Machine-learning estimates, not calculations

Crystal, Theory, Remark, Work of separation [J/m²]
cubic PrPt2(110)/cubic CuAu3(110) stack, estimated r2SCAN+rVV10, -, 3.22
P63/mmc NbSe2(0001) on Pa-3 CuS2(100), estimated r2SCAN+rVV10, -, 0.33
trigonal TiSe2(0001)/rhombohedral Al2O3(01-12) stack, estimated r2SCAN+rVV10, this method failed a lab check: work of separation, 0.36
HfO2(100) [Pca2_1]/cubic Ca3SnO(110) stack, estimated r2SCAN+rVV10, -, 1.02
cubic PtAl(110)/orthorhombic V2C(010) stack, estimated r2SCAN+rVV10, -, 3.73
tetragonal HgI2(001)/hexagonal MoS2(0001) stack, estimated r2SCAN+rVV10, -, 0.21
cubic ZrC(100)/orthorhombic ZrPtGe(001) stack, estimated r2SCAN+rVV10, -, 2.89
hexagonal Y5Ge3(10-10)/hexagonal SrTa4O11(10-12) stack, estimated r2SCAN+rVV10, this method failed a lab check: work of separation, 2.56
cubic Ni3Ge(100)/cubic YP(100) stack, estimated r2SCAN+rVV10, -, 3.11
cubic Al(100)/trigonal Sc2C(0001) stack, estimated r2SCAN+rVV10, -, 2.87
monoclinic Ca3WO6(10-1)/orthorhombic InS(100) stack, estimated r2SCAN+rVV10, -, 0.6
F-43m CdSe(110) on Fm-3m LiCl(100), estimated r2SCAN+rVV10, -, 0.21